# Machine-learning estimates for materials that may not exist (not calculations)

| compound | space group | case | method | result |
|---|---|---|---|---|
| Ag1 Ba14 F47 O7 Ti8 | Pm | - | ML-r2SCAN | shear modulus G 28 GPa |
| GdHf2Fe9 | R-3m | (0001) surface | ML-r2SCAN | workfunction 3.3 eV |
| Li3 N3 Os1 Sr1 | R-3 | - | ML-r2SCAN | electron effective mass m* 2.6 m_0 |
| Pr3 Si5 | Cmcm | - | ML-r2SCAN | bulk modulus 83 GPa |